Source of all values: a machine-learned model estimating the named method's output, not calculations or measurements. Some random noise has been added.

The surrogate HSE06 value of the defect-pair binding energy for a pair of adjacent defects in SiGe (F-43m) comprising F at a site normally held by Si and an interstitial Sc atom (remark: all defects neutral) is about 2.76 eV.
If you need the neutral-pair binding energy (positive when the pair is more stable than its separate neutral parts) for the nearest-neighbour pair of one Zr atom in an interstitial position and substitutional Ca on the Si site in silicon, surrogate HSE06 gives about 2.6 eV.
In surrogate HSE06, the binding energy (cost of moving the two defects far apart, all species neutral) associated with one Be atom in place of a host Ge atom directly beside one P atom in place of a host Ge atom in SiGe, ordered as zinc blende (the real alloy is random) is about 1.34 eV.
For the N2BiV complex in Ge, surrogate HSE06 gives the total neutral-cluster binding energy as 5.6 eV.
Property: incremental interstitial binding energy; system: the defect in Si made by adding Ag at an interstitial site to a vacancy decorated with one C on adjacent substitutional sites (remark: all defects neutral); surrogate HSE06 value: 4.74 eV.
The surrogate HSE06 number for the defect-pair binding energy (all species neutral, positive for attraction) of the 1NN complex of substitutional C with an interstitial N atom in Si (Fd-3m) is about 0.8 eV.
The predicted pairwise binding energy for the Zr-on-Si substitution in the first coordination shell of a single P atom replacing Si in SiGe, ordered as zinc blende (the real alloy is random) (remark: all defects neutral), using surrogate HSE06, is 0.5 eV.
Next is the B interstitial and Nb substituting for Si side by side in SiGe (F-43m), where surrogate HSE06 puts the defect-pair binding energy (all species neutral, positive for attraction) at 1.9 eV.
At the surrogate HSE06 level, the pair dissociation energy (energy needed to split the neutral pair into isolated neutral defects) for Al substituting for Ge and Be on the Si sublattice in adjacent positions in the SiGe lattice is about 0.46 eV.
Question: For SiGe, ordered as zinc blende (the real alloy is random) with one Pt atom in an interstitial position sitting right next to substitutional Hf on the Ge site, what is the neutral-state binding energy in surrogate HSE06? Answer: 2.7 eV.
Here the pair dissociation energy (energy needed to split the neutral pair into isolated neutral defects) for one H atom in an interstitial position paired with interstitial Co at nearest-neighbour distance in Si is given by surrogate HSE06 as 1.87 eV.
We report the surrogate HSE06 binding energy (neutral pair relative to its separate neutral parts, positive if bound) for the Hf interstitial and the Li_Si substitutional defect on neighbouring sites in SiGe (F-43m) as about 2.5 eV.
The defect binding energy (pair and separate parts all uncharged, positive means bound) obtained with surrogate HSE06 for the Pd-on-Si substitution paired with Hf occupying one Ge site at nearest-neighbour distance in SiGe (F-43m) is about 1.72 eV.
With exchange and correlation described by surrogate HSE06, the binding energy (separated minus paired, all defects neutral) for a complex of a single Zr interstitial and a substitutional Fe atom at nearest-neighbour separation in Ge is about 2.7 eV.
For reference, the surrogate HSE06 interstitial trapping energy for N at an interstitial site trapped by the Mg2V complex in germanium (remark: all defects neutral) is about 4.1 eV.
When the nearest-neighbour configuration of a single Fe interstitial and As on a host lattice site in Ge is treated with surrogate HSE06, the defect-pair binding energy (all species neutral, positive for attraction) is -0.04 eV.
With exchange and correlation described by surrogate HSE06, the binding energy (cost of moving the two defects far apart, all species neutral) for Ru occupying one Ge site and a single Zr interstitial in adjacent positions in the SiGe (F-43m) lattice is about 1.9 eV.
